Surrogate-model predictions

Crystal, Method, Remark, Interfacial work of separation [J/m2]
Cmc21 Ag5SbS4(110) on R-3m RbLaS2(0001), estimated r2SCAN+rVV10, -, 0.3
manganese(II) fluoride (100)/beryllium telluride (110) interface, estimated r2SCAN+rVV10, -, 0.7
ruthenium(10-11)/Mo5Ge3(110) interface, estimated r2SCAN+rVV10, -, 5.2
Pm-3m LuMg(100) on P63/mmc ZrNi3(0001), estimated r2SCAN+rVV10, -, 3.4
ceria(111)/tetragonal lead titanate (100) interface, estimated r2SCAN+rVV10, -, 1.3
tetragonal germanium dioxide (110)/beryllium telluride (110) interface, estimated r2SCAN+rVV10, -, 0.6
I4/mmm MoSi2(001) on R-3m NaRhO2(10-14), estimated r2SCAN+rVV10, this method failed a lab check: work of separation, 3.6
zinc chromite (100)/KDyS2(10-14) interface, estimated r2SCAN+rVV10, -, 1.3
Pm-3m BaNbO3(111) on R-3m CdCl2(0001), estimated r2SCAN+rVV10, this method failed a lab check: work of separation, 1
tantalum ditelluride (20-1)/thulium oxysulfide (0001) interface, estimated r2SCAN+rVV10, this method failed a lab check: work of separation, 0.4
titanium aluminide (101)/monoclinic gallium oxide (100) interface, estimated r2SCAN+rVV10, this method failed a lab check: work of separation, 1.4
yttrium phosphate (110)/hafnium silicate (110) interface, estimated r2SCAN+rVV10, -, 1.3
hafnium ditelluride (0001)/gold(100) interface, estimated r2SCAN+rVV10, -, 0.8
nickel carbide (11-23)/hexagonal boron nitride (0001) interface, estimated r2SCAN+rVV10, this method failed a lab check: work of separation, 0.6
silica(0001) (quartz structure)/iron(110) interface, estimated r2SCAN+rVV10, this method failed a lab check: a work of adhesion's change between two substrates, 0.4
niobium carbide (100)/tantalum arsenide (101) interface, estimated r2SCAN+rVV10, -, 1.8
lithium peroxide (11-20)/sodium chloride (110) interface, estimated r2SCAN+rVV10, -, 1
Fd-3m LaMg2(100) on Pbcn FeAl3Si2(001), estimated r2SCAN+rVV10, -, 3
I41/amd YSi2(101) on P-3m1 AgScSe2(10-14), estimated r2SCAN+rVV10, this method failed a lab check: work of separation, 1.5
chromium(110)/Mo3B2(110) interface, estimated r2SCAN+rVV10, -, 5.2
AlInAs2(100) [zincblende (110)]/Ca3PN(110) interface, estimated r2SCAN+rVV10, -, 0.9
I4/mcm Ta2B(211) on Pm-3m BaSnO3(100), estimated r2SCAN+rVV10, this method failed a lab check: work of separation, 3
Fm-3m HfN(100) on Im-3m V(100), estimated r2SCAN+rVV10, -, 3.3
strontium titanate (100)/lanthanum copper oxysulfide (001) interface, estimated r2SCAN+rVV10, -, 1.6
sodium(110)/SrZn2P2(0001) interface, estimated r2SCAN+rVV10, this method failed a lab check: work of separation, 0.7
B-terminated titanium diboride (0001) (aluminium diboride type)/gallium(010) interface, estimated r2SCAN+rVV10, "this method has passed no lab check, and failed one on pairs that react", 3
P4/mmm TiAl(001) on Cmcm Zr3AlN(001), estimated r2SCAN+rVV10, -, 3.9
Pm-3m Ti3AlN(110) on Fm-3m Ca(110), estimated r2SCAN+rVV10, -, 2.2
FeNi(101)/MnIr(110) interface, estimated r2SCAN+rVV10, -, 4.4
Bi4Se3(0001)/vanadium aluminum carbide (0001) interface, estimated r2SCAN+rVV10, -, 2.7
P6/mmm FeSn(20-21) on P63/mmc Zn(0001), estimated r2SCAN+rVV10, -, 1.5
Ti2AlN(0001)/LaCu2(10-10) interface, estimated r2SCAN+rVV10, -, 3.7